Within ML-r2SCAN with HSE06 band edges, VPt3 on InGaAs2(001) (remark: this method failed a lab check) is found to have a Schottky barrier to the conduction band of 0.03 eV. Within ML-r²SCAN, Na₃AsS₃ (space group #161) is found to have an effective hole mass of 2.51 mₑ. CsCuHfSe₃ (space group #63) was studied in ML-r²SCAN, where its ε_inf equals 7.79. Antisite lead on the fluorine sublattice (PbF) in PbMg₂F₆ (space group #162) (in the growth regime where the defect forms most readily) was studied in ML-r2SCAN with HSE06 band edges (remark: further charges may be stable), where its defect formation energy with EF halfway between the VBM and CBM equals 3.28 eV. A vanadium-on-niobium substitution in YNbO₄ (space group #15) (in the growth regime where the defect forms most readily) was studied in ML-r2SCAN with HSE06 band edges (remark: further charges may be stable), where its defect formation energy with EF halfway between the VBM and CBM equals -0.04 eV. La₂Ru₃ZnP₄ (space group #115) was studied in ML-r²SCAN, where its plasma frequency equals 3.65 eV. Within ML-HSE, BiB₃O₆ (space group #72) is found to have an ε_inf of 3.60. Within ML-r2SCAN with HSE06 band edges, a film of TaRh₃ on GaN (101̄0) (remark: this method failed a lab check) is found to have a Schottky barrier to the conduction band of 1.11 eV. Within ML-BEEF-vdW, on RPBE's structures, cementite-type Co₃C(1 2 0) is found to have an O adsorption energy (BEEF-vdW) of -0.36 eV. Within ML-r2SCAN+rVV10, glassy gallium-silver-germanium-sulfur (17 at.% Ga, 16 at.% Ag, 21 at.% Ge and 46 at.% S) (remark: a learned potential made the glass) is found to have a Young's modulus E of 46.1 GPa. V(110) on PbWO4(001) (scheelite structure) was studied in ML-r2SCAN+rVV10 with HSE06 band edges, where its Schottky barrier to the conduction band equals 1.18 eV. Within ML-r2SCAN+rVV10 with HSE06 band edges, La₂Si₂O₇ (001) with a cubic C (100) overlayer is found to have a valence band offset ΔEv (positive if lower in La₂Si₂O₇) of 2.22 eV.